Estimates, from a fitted model

For each compound: ML-estimated dielectric constant ε_∞; ML-estimated highest zone-centre phonon frequency [cm⁻¹]; ML-estimated ΔH_f [eV/atom]; ML-estimated band gap [eV]
CIF4, 2.5 1415 -1.41 3.99
pyrochlore Sm2Ge2O7, 4.1 782 -2.94 4.82
La1.2Bi0.8Te3, 19 139 -1.13 0.13
Sr5W3O12, 4.6 781 -2.82 1.17
CrS3, 10 511 -0.63 1.09
Ge0.03SnTe, 46 50.9 -0.30 0.23
Eu2Zn4Ga3As7, 13 259 -0.62 0.87
K4ClF7, 1.9 600 -2.21 4.35